Within ML-r²SCAN, MnTi₂Sc [P4/nmm] is found to have a size of the spin polarisation at Fermi level of 0.6 %.